Surrogate-model predictions

GaN, mobile interstitial Mo carrying total charge 0, wurtzite / ML-HSE06 / migration barrier: 2.08 eV
GaP, N_P-V_P pair, q = -1, zinc-blende / surrogate r2SCAN / migration barrier: 2.57 eV
Al2O3, Mn interstitial carrying total charge 0, corundum / surrogate HSE06 / energy barrier for diffusion (excluding formation): 2.4 eV
NiSi, substitutional Mn on the Si sublattice diffusing with a Si vacancy, orthorhombic / estimated r2SCAN / migration barrier: 1.8 eV
Sc2O3, interstitial F in charge state -1, bixbyite / surrogate r2SCAN / kinetic barrier to long-range diffusion: 1.7 eV
GaAs (F-43m), vacancy-mediated W_Ga (V_Ga partner), q = 0, zinc-blende / estimated r2SCAN / migration barrier: 2.19 eV
CaF2, mobile interstitial Au, q = +3, fluorite-type / ML-predicted r2SCAN / migration barrier: 2.2 eV
BeO (P63mc), substitutional P on the Be sublattice diffusing with a Be vacancy in the +1 charge state, wurtzite / ML-estimated HSE06 / long-range migration barrier: 2.88 eV